| Compound | Symmetry | Method | Largest principal plasma frequency [eV] |
|---|---|---|---|
| tetragonal In₁₅Ni₅Pt₁₆ | P4/mmm | ML-r²SCAN | 5.11 |
| rhombohedral Pd₃CoSb | R3m | ML-r2SCAN+rVV10 | 4.96 |
| rhombohedral EuNiCl₄ | R3̄m | ML-r2SCAN+rVV10 | 0.53 |
| trigonal LaPdPtGa | P3̄m1 | ML-r²SCAN | 5.13 |
| Ba2Ag4Rh3Sn | P-4m2 | ML-r²SCAN | 3.50 |
| In3Ga8Sn3 | I-4m2 | ML-r²SCAN | 6.30 |
| orthorhombic BaMgZnAl₂ | Imm2 | ML-r²SCAN | 4.83 |
| rhombohedral PdCaMg₁₇ | R3m | ML-r²SCAN | 4.47 |
| tetragonal Y₂PtGe | P4/mmm | ML-r²SCAN | 5.27 |
| Ba3LaPd6Au7 | Cmc21 | ML-r²SCAN | 2.94 |
| In2AsTe | Cm | ML-r2SCAN+rVV10 | 5.01 |
| tetragonal Ti₂Zn₂Rh | I4/mmm | ML-r²SCAN | 4.13 |
| rhombohedral Fe₂CuNiPdF | R3m | ML-r²SCAN | 4.95 |
| ScAg5Au2 | I4/mmm | ML-r²SCAN | 5.32 |
| tetragonal V₅Cr₄Mn | P4/mmm | ML-r²SCAN | 5.53 |
| Ti4NbPt | P4/mmm | ML-r²SCAN | 4.57 |
| orthorhombic La₁₂Sc₈Ga₉B₂₇ | Pmma | ML-r²SCAN | 2.50 |
| tetragonal Hf₃As | I4̄ | ML-r²SCAN | 1.81 |
| tetragonal La₅PtCu₂ | I4/mcm | ML-r²SCAN | 2.35 |
| SrAl2Sn2 | I4/mmm | ML-r²SCAN | 6.26 |
| orthorhombic MgZrTa | Cmme | ML-r²SCAN | 5.29 |
| La4Li2In | C2/m | ML-r²SCAN | 3.02 |
| monoclinic ZnGe | C2/m | ML-r²SCAN | 6.24 |
| Sr3Si5 | Cmcm | ML-r²SCAN | 2.92 |
| orthorhombic LaAgRuPt₁₁ | Immm | ML-r²SCAN | 3.94 |
| monoclinic Mn₃Co₂Ge₅ | C2/m | ML-r²SCAN | 3.30 |
| tetragonal Mg₃NbIn₄₂Ni₁₇Sn | I4/mmm | ML-r²SCAN | 4.18 |
| Y2Pt2In3Ga | Cm | ML-r²SCAN | 4.63 |
| orthorhombic ScMn₆Ag₆ | Amm2 | ML-r²SCAN | 2.98 |
| hexagonal ZrSn₂ | P6₃/mmc | ML-r²SCAN | 4.44 |
| monoclinic Sr₃PdZn | P2₁/c | ML-r²SCAN | 2.50 |
| tetragonal La₂PtZr | P4/mmm | ML-r²SCAN | 4.53 |